At the ML-HSE06 level, Cs₅AgO₂(CO₃) [P1̄, No. 2] shows an estimated band gap of 2.47 eV.

According to ML-HSE06, RbBCl₂F₂ [Pmm2, No. 25] has an estimated band gap of 7.39 eV.

At the ML-G0W0 with spin-orbit coupling level, C14H32N2O8P2 [P-1] shows an estimated band gap of 8.70 eV.

At the ML-GW (G₀W₀@r2SCAN) level, KLaNb4O12 [Pmn21] shows an estimated band gap of 3.95 eV.